Exercise 4. Use the fact that the ML-estimated conduction-band effective mass of PtI is 0.235 m₀.